RuAl(110)/Hf-terminated SrHfO₃(101) (orthorhombic perovskite structure) interface by ML-r2SCAN+rVV10 with HSE06 band edges → electron barrier 2.67 eV